Surrogate-model predictions

| compound | symmetry | case | theory | remark | result |
|---|---|---|---|---|---|
| β-Si3N4 | P63/m | B_Si-Na_Si pair | estimated HSE06 | - | charge-conserving binding energy for B_Si(-1) + Na_Si(-2) → B_Si–Na_Si(-3) -0.19 eV |
| Ga2O3 | - | Ta_int, q = +2, β-phase | surrogate r2SCAN | - | diffusion barrier 1.36 eV |
| Hf0.5Zr0.5O2 in hafnia's polar orthorhombic form, with Hf and Zr in alternate (001) planes | - | 1NN complex of the K-on-Hf substitution with a single Sc atom replacing Hf | surrogate HSE06 | - | binding energy (positive if they attract) (between neutral defects) 1.01 eV |
| wurtzite GaN | P63mc | interstitial O beside Mn on the Ga site | surrogate HSE06 | - | charge-conserving binding energy for Mn_Ga(+2) + O_i(0) → Mn_Ga–O_i(+2) 0.67 eV |
| CaF2 | - | +1 state of the interstitial B atom, fluorite-type | ML-predicted r2SCAN | - | migration energy 0.9 eV |
| wurtzite ZnO | P63mc | nearest-neighbour pair of the C interstitial and a single Si atom replacing O | ML-HSE06 | - | binding energy with the Fermi level at the conduction band's bottom 1.21 eV |
| fluorite-type NiSi2 | - | vacancy-assisted O on Ni sites (with V_Ni) | ML-r2SCAN | - | rate-limiting migration barrier 2.82 eV |
| quartz-type GeO2 | - | Ag on Ge's site next to In on Ge's site | estimated HSE06 | - | binding energy at E_F = mid-gap 0.01 eV |
| alpha-quartz SiO2 | P3221 | Ga_Si-Cr_i pair | ML-estimated HSE06 | - | binding energy (positive if they attract) (Ga_Si(-1) + Cr_i(+2) → Ga_Si–Cr_i(+1)) 3.03 eV |
| zinc-blende GaAs | - | Re on Ga's site next to interstitial Cu | surrogate HSE06 | shallow levels aren't counted | energy of the +1/0 transition above the valence band top 0.93 eV |
| 4H-SiC | - | Si interstitial directly beside the Ge_Si substitutional defect | ML-HSE06 | shallow levels aren't counted | transition level above valence band (-1/-2) 3.1 eV |
| polar orthorhombic HfO2 | - | +3 state of Ni(i) | ML-predicted r2SCAN | - | energy barrier for diffusion (excluding formation) 2.71 eV |
| cubic Sc2O3 | - | first-neighbour pair formed by an empty Sc lattice site and Sb substituting for Sc | ML-HSE06 | shallow levels aren't counted | transition level above valence band (-1/-3) 4.18 eV |
| θ-Al2O3 | - | interstitial Ru, q = +2 | ML-r2SCAN | - | hopping barrier for long-range diffusion 1.24 eV |
| cubic diamond (C) | - | nearest-neighbor pair of an extra, interstitial hydrogen atom and a F_i interstitial | ML-predicted HSE06 | shallow levels aren't counted | thermodynamic charge transition level (-1/-2) from the valence band 5.04 eV |
| diamond cubic Si | Fd-3m | first-neighbour pair formed by substitutional Ga on the Si site and Hf at a site normally held by Si | estimated HSE06 | shallow levels aren't counted | +1/0 level below the conduction band minimum 1.06 eV |